Estimates, from a fitted model

For each compound: ML-estimated thermal conductivity [W/(cm K)]; ML-estimated characteristic Debye temperature [K]; ML-estimated enthalpy of formation ΔH_f [eV/atom]
CuNiS$_2$ | 0.074 303 -0.40
HgI$_{0.4}$Br$_{0.6}$ | 0.0038 102 -0.42
Sr$_2$YAg$_5$Se$_6$ | 0.0050 202 -1.10
P$_2$PbS$_4$ | 0.011 199 -0.32
Mg2Pb3O8 | 0.043 346 -1.59
Li$_3$GaAs$_2$ | 0.048 386 -0.69
garnet-type Mg$_3$Al$_2$Ge$_3$O$_{12}$ | 0.044 663 -2.75
Sn$_3$Sc$_4$O$_9$ (space group #166) | 0.037 407 -2.91
Ba$_4$GdB$_3$O$_{10}$ | 0.015 337 -3.20
Tl$_3$Te$_3$As | 0.0037 98.0 -0.22
CuBiSF$_2$ | 0.009 247 -1.42
Ag4Bi5S10 | 0.0053 180 -0.28
BaCs$_6$S$_4$ (space group #186) | 0.0057 129 -1.46
Ho$_2$Se$_3$ | 0.020 228 -2.10
YbMg2As2 | 0.036 309 -1.07
CsSbO$_3$ | 0.025 262 -1.84